# Estimates from a network trained on simulations for materials that may not exist (not calculations)

rhombohedral Cs$_{2}$CuF$_{4}$(10-10) surface [#146], from the bulk band edges | ML-HSE06 | electron affinity: 1.9 eV